Machine-learning estimates, not calculations

ML-predicted r2SCAN+rVV10 run on Re(0001)/LiYF4(101) interface (remark: this method failed a lab check: a work of adhesion's change between two substrates) finished: interface separation energy = 0.49 J m⁻²
ML-predicted r2SCAN+rVV10 run on MnTe(0001) with a Zr2N2S(0001) overlayer finished: work of separation per unit area = 0.36 J m⁻²
ML-predicted r2SCAN+rVV10 run on Ra(110) with a LaSe(100) overlayer finished: work of separation per unit area = 0.73 J m⁻²
ML-predicted r2SCAN+rVV10 run on cubic ZnS(111)A with a HfSe2(0001) overlayer finished: work of separation per unit area = 0.29 J m⁻²